CaMg2Ge2 (space group I4/mmm) by ML-r²SCAN -> ρ × λ (worst axis) 32 ×10⁻¹⁶ Ω m²
Sc2InFe3Ag2Ir (space group Pmmm) by ML-r²SCAN -> ρ × λ (worst axis) 29 ×10⁻¹⁶ Ω m²
SrMn4P3PdS (space group P-62m, No. 189) by ML-r²SCAN -> ρ × λ (worst axis) 90 ×10⁻¹⁶ Ω m²
MgTa3Ga3Sn5Rh6 (space group Pmmm) by ML-r²SCAN -> ρ × λ (worst axis) 81 ×10⁻¹⁶ Ω m²
TeIrZr2Y (space group P4/mmm, No. 123) by ML-r²SCAN -> ρ × λ (worst axis) 25 ×10⁻¹⁶ Ω m²
LaIrAl3 (space group I4mm) by ML-r²SCAN -> ρ × λ (worst axis) 19 ×10⁻¹⁶ Ω m²
Ba2MgSn7 (space group P-4m2, No. 115) by ML-r²SCAN -> ρ × λ (worst axis) 78 ×10⁻¹⁶ Ω m²
Pd2PtTe6 (space group P-62m, No. 189) by ML-r²SCAN+rVV10 -> ρ × λ (worst axis) 20 ×10⁻¹⁶ Ω m²
Ti3InBi (space group C2/m, No. 12) by ML-r²SCAN -> ρ × λ (worst axis) 67 ×10⁻¹⁶ Ω m²
Al13InCoPd7 (space group P-42m, No. 111) by ML-r²SCAN -> ρ × λ (worst axis) 26 ×10⁻¹⁶ Ω m²
La4Au3Pd5 (space group P-6m2, No. 187) by ML-r²SCAN -> ρ × λ (worst axis) 28 ×10⁻¹⁶ Ω m²
Cu8Zn2Si (space group C2/m, No. 12) by ML-r²SCAN -> ρ × λ (worst axis) 10 ×10⁻¹⁶ Ω m²
YNb3Zn8 (space group P3m1, No. 156) by ML-r²SCAN -> ρ × λ (worst axis) 32 ×10⁻¹⁶ Ω m²
TiVH (space group Cmcm, No. 63) by ML-r²SCAN -> ρ × λ (worst axis) 19 ×10⁻¹⁶ Ω m²
ScHfSiAs (space group R3m) by ML-r²SCAN -> ρ × λ (worst axis) 43 ×10⁻¹⁶ Ω m²
ZrTi5Al7Au5 (space group C2/m, No. 12) by ML-r²SCAN -> ρ × λ (worst axis) 48 ×10⁻¹⁶ Ω m²